A fitted model's guesses for known or invented materials.

[ML-r2SCAN+rVV10] Mg2SiTe4 [R32, #155]: CBM effective mass = 0.57 mₑ
[ML-r2SCAN+U] SrLaCrSnO6 [P-1]: CBM effective mass = 0.86 mₑ
[ML-r2SCAN+U] MnCrSnO6 [P42nm, #102]: CBM effective mass = 7.8 mₑ
[ML-DFT (r2SCAN)] Al2O(SeO4)2 [P-1, #2]: CBM effective mass = 0.64 mₑ
[ML-DFT (r2SCAN)] AgMn2LaS4 [P4122, #91]: CBM effective mass = 1.27 mₑ
[ML-r2SCAN+rVV10] Y(BH3)Cl3 [P-1, #2]: CBM effective mass = 2.37 mₑ
[ML-r2SCAN+rVV10] K2ZrSb2Se6 [C2/m]: CBM effective mass = 1.29 mₑ
[ML-r2SCAN+rVV10] Ge2SiSe6 [I-42d, #122]: CBM effective mass = 0.72 mₑ
[ML-DFT (r2SCAN)] Cs3SrCa2H9 [P-1]: CBM effective mass = 0.78 mₑ
[ML-r2SCAN+U] SnMoF6 [R-3, #148]: CBM effective mass = 17.9 mₑ
[ML-DFT (r2SCAN)] Gd3Al13O24 [C2]: CBM effective mass = 11.9 mₑ
[ML-r2SCAN+rVV10] C12H8N4Se [R3]: CBM effective mass = 5.7 mₑ
[ML-r2SCAN, without spin-orbit coupling] Sc3Tl4InMo6O26 [C2/c, #15]: CBM effective mass = 4.3 mₑ
[ML-DFT (r2SCAN)] SrBiO2F [P21/m]: CBM effective mass = 0.89 mₑ
[ML-DFT (r2SCAN)] Ba2Lu2O5 [I4/mmm, #139]: CBM effective mass = 0.68 mₑ
[ML-r2SCAN+rVV10] CaAl2Br8 [C2/m]: CBM effective mass = 0.48 mₑ
[ML-DFT (r2SCAN)] DyGaO3 [Imma, #74]: CBM effective mass = 0.40 mₑ
[ML-r2SCAN+rVV10] RbCuAu2S2 [C2/m, #12]: CBM effective mass = 0.39 mₑ
[ML-DFT (r2SCAN)] Sr4PbS5 [C2/m, #12]: CBM effective mass = 0.48 mₑ
[ML-r2SCAN+U] BiFe3(BSe3)4 [R32, #155]: CBM effective mass = 8.8 mₑ
[ML-r2SCAN+rVV10] CaIn2Ag6I14 [P31m, #157]: CBM effective mass = 0.40 mₑ
[ML-DFT (r2SCAN)] NiSc2O4 [P21/c, #14]: CBM effective mass = 5.7 mₑ
[ML-r2SCAN+rVV10] LiYCl4 [P2/m, #10]: CBM effective mass = 1.09 mₑ
[ML-r2SCAN+U] Ba3CoRu2O9 [P-3m1, #164]: CBM effective mass = 5.4 mₑ